ML estimates for possibly hypothetical materials (not first-principles results):

At the ML-r²SCAN level, H3La2N3 (P2_1/c) shows an electronic dielectric constant of 5.5.

According to ML-r²SCAN, FeLaO9Sr3 (Cm) has an electronic dielectric constant of 4.8.

At the ML-r²SCANh level, O3RaTi (Pm-3m) shows an electronic dielectric constant of 5.7.

According to ML-HSE, Ni2W2SiO10 (Cc) has an electronic dielectric constant of 4.5.

According to ML-r²SCAN, C13H16N4O4S (P-1) has an electronic contribution to the dielectric constant from r2SCAN of 2.9.

According to ML-r²SCAN and HSE06, AsB3O6 (Cc) has an electronic dielectric constant of 2.6.

According to ML-HSE, KMoO3(OH) (P212121) has an electronic dielectric constant of 2.6.

According to ML-HSE06, on the structure from r²SCAN, Cu3MgO6 (Cmc2_1) has an electronic dielectric constant of 7.0.

At the ML-r²SCAN level, CdS4Zn3 (Cmmm) shows an electronic contribution to the dielectric constant from r2SCAN of 6.8.

At the ML-r²SCAN level, Hf4Na4Se12SnSr (C2/m) shows an electronic contribution to the dielectric constant from r2SCAN of 7.2.

According to ML-r²SCAN, Hf2O6Zr (C2/c) has an electronic dielectric constant of 4.6.

At the ML-r²SCAN level, O10PSb5 (P2_12_12_1) shows an electronic dielectric constant of 4.2.

According to ML-r²SCAN, Mg8Hg3MoS12 (P1) has an electronic dielectric constant of 5.4.

At the ML-r²SCAN and r²SCAN+rVV10 level, lead(IV) bromide (I4/mmm) shows an electronic dielectric constant of 5.0.

At the ML-r²SCAN level, Ba2Mg3O10S2SrZr3 (Fdd2) shows an electronic contribution to the dielectric constant from r2SCAN of 4.3.

At the ML-PBE0 level, LiO4Rb2Ta (Pm-3n) shows an electronic dielectric constant of 2.5.

According to ML-HSE, Cu3O7PbTe (Pnma) has an electronic dielectric constant of 4.8.

At the ML-r²SCAN level, Au2MoO6Pt (P2_1/m) shows an electronic dielectric constant of 8.

At the ML-HSE06, on the structure from r²SCANh level, Sr3Ga2Ge3O12 (P-42m) shows a HSE06 electronic dielectric constant of 3.1.

According to ML-r²SCAN, GeLaO9RbTa2 (P4/mmm) has an electronic dielectric constant of 4.1.

At the ML-r²SCAN level, SrFe2O4 (Pnma) shows an electronic contribution to the dielectric constant from r2SCAN of 5.9.

According to ML-HSE, MgInYSe4 (I-4) has an electronic dielectric constant of 5.8.

At the ML-HSE level, CrF4Li (P4_2/mmc) shows an electronic dielectric constant of 2.2.

At the ML-HSE level, lead chloride iodide (Pnma) shows an electronic dielectric constant of 6.0.

According to ML-r²SCAN, GeNaS4Y (Pnma) has an electronic contribution to the dielectric constant from r2SCAN of 4.6.

At the ML-r²SCAN level, double perovskite Br6Cs2InNa shows an electronic contribution to the dielectric constant from r2SCAN of 3.1.

At the ML-r²SCAN+U and HSE06 level, pseudobrookite ferric titanate shows an electronic dielectric constant of 5.0.

According to ML-r²SCAN, HgN4Sc2Ti (Pc) has an electronic dielectric constant of 8.

At the ML-r²SCAN and r²SCAN+rVV10 level, AgAlAs2S6 (C2) shows an electronic dielectric constant of 6.8.

According to ML-HSE, CrFe2GaO6 (P1) has an electronic dielectric constant of 5.2.

At the ML-HSE06, on the structure from r²SCAN+U level, GeLi8Mn3O9 (Cm) shows an electronic dielectric constant of 3.1.

According to ML-r²SCAN, CuNaP4 (Pna2_1) has an electronic contribution to the dielectric constant from r2SCAN of 9.